Properties predicted by machine learning for materials that may not exist (not simulated directly).

Calculations on Y in dilute solid solution in cobalt metal (Co) [P63/mmc] with ML-DFT (r2SCAN) yield a heat of solution from its element of 1.80 eV.

Calculations on Mg3Mn6Ni4O16 [P21/m] with ML-r²SCAN+U yield a mean electron mass of 2.9 m_e.

Calculations on niobium(IV) chloride (NbCl4) [C2/m] with ML-r²SCAN and r²SCAN+rVV10 yield an electronic permittivity of 4.27.

Calculations on GdAgBr [P-3m1] with ML-r²SCAN+rVV10 yield an estimated band gap of 0.00 eV.

Calculations on Au(111) on a Zr-terminated CaZrO3(010) substrate with ML-r²SCAN+rVV10 with HSE06 band edges yield an electron barrier of 2.96 eV.

With ML-r²SCAN+rVV10, we obtain for Pt2PbS6 [I41/a] a hole mass of 1.20 m_e.

With ML-HSE06 with spin–orbit coupling, we obtain for In0.125Al0.25Ga0.625P0.125Sb0.875/CdS on InP(001) (remark: this method failed a lab check) a hole barrier from the first layer into the second of 2.01 eV.

With ML-DFT (r2SCAN), we obtain for Ti2VAl [P42/mmc] an energy of formation of -0.21 eV/atom.

Calculations on Ga5Sb3Te3 [Pmm2] with ML-hybrid DFT (HSE06) yield an estimated band gap of 0.70 eV.

With ML-r²SCAN with HSE06 band edges, we obtain for Zr3Si2 on a GaN(000-1) substrate (remark: this method failed a lab check) an electron barrier of 0.76 eV.

Calculations on Si0.64Zn0.27La0.09O0.74N0.63 glass with ML-r²SCAN+rVV10 (remark: a learned potential made the glass) yield a formation energy of -1.91 eV/atom.

Calculations on an I-on-Se substitution (I_Se) in GeAsSe [Pnna] with ML-DD-RSH-CAM (remark: further charges may be stable) yield a transition level above valence band (+1/0) of 1.76 eV.

With ML-DFT (r2SCAN), we obtain for PrZn2N2 [P-3m1] (remark: 4f levels left out) an estimated band gap of 0.00 eV.

With ML-DFT (r2SCAN), we obtain for Hf2Co3B4 [C2/m] a shear modulus of 156 GPa.

With ML-DFT (r2SCAN), we obtain for CaRu2As2 [Fmm2] a shear modulus of 42.9 GPa.

With ML-r²SCAN with hybrid band edges, we obtain for the Hf0.9B0.1O1.95/4H-SiC insulator-semiconductor interface (remark: a learned potential made the glass; this method failed a lab check) an electron barrier of 1.00 eV.